ML-r2SCAN predicts that orthorhombic HfMg7Sc2In14Ag7Sn7 (space group Ama2) has a volume-normalised absorption cross-section of a small spherical particle in water over 700–1350 nm of 2.66 μm²/μm³.
ML-r2SCAN gives Ba2TaS4 (space group I4/mmm) a volume-normalised absorption cross-section of a small spherical particle in water over 700–1350 nm of 10.3 μm²/μm³.
ML-r2SCAN gives cubic Ru2As (space group Fm-3m) a volume-normalised absorption cross-section of a small spherical particle in water over 700–1350 nm of 5.54 μm²/μm³.
ML-r2SCAN+rVV10 gives orthorhombic Mn3InGaAs4 (space group Cmmm) a volume-normalised absorption cross-section of a small spherical particle in water over 700–1350 nm of 5.29 μm²/μm³.
ML-r2SCAN gives rhombohedral Y2Pd3P (space group R-3m) a volume-normalised absorption cross-section of a small spherical particle in water over 700–1350 nm of 5.59 μm²/μm³.
ML-r2SCAN predicts that ZrMo2Mn9 (space group R-3m) has a volume-normalised absorption cross-section of a small spherical particle in water over 700–1350 nm of 3.73 μm²/μm³.
ML-r2SCAN predicts that ErZr2Fe9 (space group R-3m) has a volume-normalised absorption cross-section of a small spherical particle in water over 700–1350 nm of 3.99 μm²/μm³.
ML-r2SCAN gives rhombohedral Sc4Au2CuZn (space group R-3m) a volume-normalised absorption cross-section of a small spherical particle in water over 700–1350 nm of 10.7 μm²/μm³.
ML-r2SCAN predicts that Hf2MnAl (space group P4/mmm) has a volume-normalised absorption cross-section of a small spherical particle in water over 700–1350 nm of 2.77 μm²/μm³.
ML-r2SCAN predicts that BaSr2Cu2 (space group P4/mbm) has a volume-normalised absorption cross-section of a small spherical particle in water over 700–1350 nm of 7.09 μm²/μm³.
ML-r2SCAN+rVV10 predicts that monoclinic BaLa2HfAs4 (space group P2/m) has a volume-normalised absorption cross-section of a small spherical particle in water over 700–1350 nm of 4.70 μm²/μm³.
ML-r2SCAN gives Sr2Au2In (space group P4/mbm) a volume-normalised absorption cross-section of a small spherical particle in water over 700–1350 nm of 6.54 μm²/μm³.
ML-r2SCAN gives trigonal Mg3ScC2Sb2 (space group P3m1) a volume-normalised absorption cross-section of a small spherical particle in water over 700–1350 nm of 5.26 μm²/μm³.
ML-r2SCAN gives orthorhombic BaPt2P3 (space group Cmcm) a volume-normalised absorption cross-section of a small spherical particle in water over 700–1350 nm of 4.28 μm²/μm³.
ML-r2SCAN gives Sc2Mn3Sn (space group P63/mmc) a volume-normalised absorption cross-section of a small spherical particle in water over 700–1350 nm of 5.36 μm²/μm³.
ML-r2SCAN predicts that monoclinic HfTiSb4 (space group Cm) has a volume-normalised absorption cross-section of a small spherical particle in water over 700–1350 nm of 3.40 μm²/μm³.
ML-r2SCAN predicts that trigonal MgSc4CuIr2Pd3 (space group P3m1) has a volume-normalised absorption cross-section of a small spherical particle in water over 700–1350 nm of 5.54 μm²/μm³.
ML-r2SCAN predicts that ZnSrRu2 (space group P4/mmm) has a volume-normalised absorption cross-section of a small spherical particle in water over 700–1350 nm of 4.27 μm²/μm³.
ML-r2SCAN predicts that cubic LaTaMg4 (space group F-43m) has a volume-normalised absorption cross-section of a small spherical particle in water over 700–1350 nm of 4.97 μm²/μm³.
ML-r2SCAN gives tetragonal Be4Al4CuIr3Rh (space group I4/mmm) a volume-normalised absorption cross-section of a small spherical particle in water over 700–1350 nm of 5.93 μm²/μm³.
ML-r2SCAN predicts that cubic ScAuZnAl (space group F-43m) has a volume-normalised absorption cross-section of a small spherical particle in water over 700–1350 nm of 4.21 μm²/μm³.
ML-r2SCAN predicts that Ra2Mg17 (space group Pm) has a volume-normalised absorption cross-section of a small spherical particle in water over 700–1350 nm of 2.44 μm²/μm³.
ML-r2SCAN predicts that NiPdGaAl (space group P4mm) has a volume-normalised absorption cross-section of a small spherical particle in water over 700–1350 nm of 7.10 μm²/μm³.
ML-r2SCAN predicts that hexagonal Mg4RuIrGe2 (space group P-6m2) has a volume-normalised absorption cross-section of a small spherical particle in water over 700–1350 nm of 5.80 μm²/μm³.